Surrogate-model predictions (not first-principles results):

single-layer SnSe₂/NiAl(110) interface
functional: ML-r2SCAN+rVV10
rigid work of separation: 4.49 J/m^2

single-layer Bi₂Se₃/Cu(110) interface
functional: ML-r2SCAN+rVV10
rigid work of separation: 1.64 J/m^2

single-layer MoS₂/PtTe interface
functional: ML-r2SCAN+rVV10
rigid work of separation: 0.33 J/m^2

single-layer SnSe₂/Al(100) interface
functional: ML-r2SCAN+rVV10
rigid work of separation: 5.86 J/m^2

single-layer SnO/Mg(101̄0) interface
functional: ML-r2SCAN+rVV10
rigid work of separation: 0.37 J/m^2

single-layer MoSSe (S side down)/HfSiS interface
functional: ML-r2SCAN+rVV10
rigid work of separation: 0.30 J/m^2

single-layer BiOCl/Ru(101̄0) interface
functional: ML-r2SCAN+rVV10
rigid work of separation: 0.71 J/m^2

monolayer HfSe2 on RhTe2
functional: ML-r2SCAN+rVV10
rigid work of separation: 0.28 J/m^2

single-layer SnSe/Y(0001) interface
functional: ML-r2SCAN+rVV10
rigid work of separation: 3.91 J/m^2

single-layer SnO/Pd(110) interface
functional: ML-r2SCAN+rVV10
rigid work of separation: 2.58 J/m^2

monolayer PtTe2 on HfSiS
functional: ML-r2SCAN+rVV10
rigid work of separation: 0.32 J/m^2

single-layer PdS₂/RhTe₂ interface
functional: ML-r2SCAN+rVV10
rigid work of separation: 0.32 J/m^2

monolayer GaSe on TiC(100)
functional: ML-r2SCAN+rVV10
rigid work of separation: 0.40 J/m^2

single-layer WSSe (Se side down)/Rh(100) interface
functional: ML-r2SCAN+rVV10
rigid work of separation: 1.38 J/m^2

single-layer GaS/Rh(110) interface
functional: ML-r2SCAN+rVV10
rigid work of separation: 1.44 J/m^2

single-layer WSSe (Se side down)/Ti₂CCl₂ interface
functional: ML-r2SCAN+rVV10
rigid work of separation: 0.29 J/m^2